Estimates, from a fitted model

Columns: ML-estimated bandgap [electron volts]; ML-estimated heat of formation [eV/atom]; ML-estimated hardness [GPa]; ML-estimated static dielectric constant
Gd0.8Y1.2S3 is 2.24 -2.4 3.21 19
SrMo0.75Mn0.25S3 is 1.36 -1.4 2.54 13
Sn₃NaP₃ is 1.42 -0.27 2.52 19